compound; space group; case; functional; remark; result
MgMn2Si4O12; P65; -; ML-r²SCAN+U; -; mean electron effective mass 7.2 electron masses
CaCd₂F₆; P4₂/mnm; -; ML-r2SCAN; -; mean electron effective mass 0.53 electron masses
melt-quenched amorphous Nb₃₁.₂Mg₂.₇O₃₇N₂₉.₁; -; -; ML-r²SCAN+rVV10; a learned potential made the glass; density 4.92 g/cm³
YNiSi₂; Cmcm; (001)-oriented surface; ML-r2SCAN; -; work function 4.12 eV
In₂FeCu₁₄Ni₂Cl₄; P4̄m2; -; ML-r2SCAN; -; plasma frequency 2.44 eV
Ti; P63/mmc; dilute In solute; ML-r2SCAN; -; heat of solution from its element -0.63 eV
Bi(0001)/Bi₂Se₃ monolayer; -; -; ML-r²SCAN+rVV10 with HSE06 band edges; this method failed a lab check; electron barrier -0.77 eV
cubic Ag(111) on orthorhombic Hf₃AlN(001); -; -; ML-r²SCAN+rVV10; this method failed a lab check; work of separation 2.57 J/m²
Mg₁₂Mo₃O₁₆(SO₄)₅; Pm; -; ML-r2SCAN; -; hole mass 15.9 m_e
Cd₂Hf₂Sb₃N; C2; -; ML-HSE06 + SOC; -; mean electron effective mass 0.46 electron masses
trigonal HfS₂(0001) grown on monoclinic As₂Te₃(001); -; -; ML-r²SCAN+rVV10 with HSE06 band edges; -; valence offset (film less substrate) -1.52 eV
Sn₃Ge₂Cl₁₀; P3̄; -; ML-HSE06; -; predicted band gap 3.67 eV
InGa₇N₈; Cm; Ga_In + In_Ga antisite pair, charge: 0; ML-r2SCAN; -; energy to exchange two nearby atoms -0.44 eV
Zr3GaO; Cmcm; (131) surface; ML-RPBE; -; adsorption energy of O by RPBE -3.02 eV
La₂MgSnO₆; P2₁/c; -; ML-r²SCAN+U; -; formation energy -3.16 eV per atom
tetragonal InGaSb₂(100) [zincblende (110)] on orthorhombic Zn₂SnO₄(010) [spinel (110)]; -; -; ML-r²SCAN+rVV10; this method failed a lab check; work of separation 1.52 J/m²
Sr₄Mn₂SeS₇; Cc; -; ML-r2SCAN; -; formation energy -1.69 eV per atom
PtBi/InAlP₂(001) Schottky junction; -; -; ML-r2SCAN; -; interface energy 0.57 J/m²
Na₆LaSb₃; Pnma; -; ML-r2SCAN; -; predicted band gap 1.12 eV
LaSc₇In₂₄S₄₈; R3; -; ML-HSE06; -; predicted band gap 2.27 eV
Al0.75Ga0.25As0.1875Sb0.8125/AlAs0.9375Sb0.0625 on InP(110); -; -; ML-HSE06 + SOC; this method failed a lab check; hole barrier from the first layer into the second 0.79 eV
Pt(111)/SnSe monolayer; -; -; ML-r²SCAN+rVV10; -; unrelaxed work of separation 1.91 J/m²
NiB₄N₄; Pmm2; (010)-oriented surface; ML-r2SCAN; -; surface energy 0.68 J/m²
ZnNb2Co3Sb3; Cc; -; ML-r2SCAN; -; mean electron effective mass 1.70 electron masses